Estimates for ideal, clean interfaces

surrogate r2SCAN+rVV10 gives Pd(001) on CaSnO3(001) (orthorhombic perovskite structure) (remark: this method failed a lab check: a work of adhesion's change between two substrates) an ideal work of separation (W$_{sep}$) of 1.59 J m-2.
surrogate r2SCAN+rVV10 gives YSi$_2$ (10$\bar{1}$0) (P6/mmm)/Ru$_5$Si$_3$ (010) (Pbam) a separation work of 3.99 J m-2.